ZrB₁₂ contact on InAs(110) by ML-DFT (r2SCAN) → interfacial energy 1.65 J/m2
TiAl(101) on Ta2O5(111) (B-type pentoxide structure) by ML-r2SCAN+rVV10 with HSE06 band edges → electron barrier height 0.59 eV
FrSi (R-3m) by ML-DFT (r2SCAN) → electron band mass 0.49 m0
tetragonal PrOI(001) on monoclinic SrNb₂O₆(010) by ML-r2SCAN+rVV10 (remark: this method failed a lab check) → work of separation 0.31 J/m2